Approximate values: calculated results with some random noise added.

The approximate r²SCAN+rVV10 with HSE06 band edges result for the conduction offset (film less substrate) of I-42d ZnGeP2(110) on Fm-3m Na2O(110) is about 1.00 eV.
If approximate DFT-HSE06 is used for Al- or Ga-site Sc at the Al0.25Ga0.75As-on-GaAs(001) interface (1.56×10¹⁴ cm⁻²), the resulting segregation energy (from the interior of GaAs) is 0.0 eV.
Density functional theory with approximate DFT-r2SCAN puts the lowest energy found relative to the nearest pair (charge -4, 4.54 Å apart) for a Mg atom occupying a Hf lattice site paired with a Mg atom occupying a Hf lattice site in baddeleyite-type hafnium(IV) oxide (remark: Mg_Hf–Mg_Hf(-4) may not be converged) at 0.03 eV.
In the approximate DFT-r2SCAN description of F migration by the interstitial mechanism in SiGe (F-43m, ordered zinc-blende, charge -1), the migration barrier (in all three dimensions) is about 1.09 eV.
Modelling a Si atom occupying a Hf lattice site paired with an interstitial F atom in monoclinic hafnium(IV) oxide (remark: some electrons of Si_Hf–F_i(-3) may be the host's own; Si_Hf–F_i can rearrange into a lower defect) with approximate DFT-HSE06, one finds that the metastable transition level below conduction band (-2/-3) is about 0.8 eV.
If approximate DFT-r2SCAN is used for Ge migration by the interstitial mechanism in Al2O3 (R-3c, corundum, charge 0), the resulting migration barrier (within the (0 0 1) plane) is 2.00 eV.
For a Hf atom occupying a La lattice site paired with an interstitial H atom in hexagonal lanthanum sesquioxide (remark: a level of Hf_La–H_i(-1) may be missing; a level of Hf_La–H_i(-2) may be missing), the transition level above valence band (-1/-2) at the approximate PBE0 level of theory is about 5.71 eV.
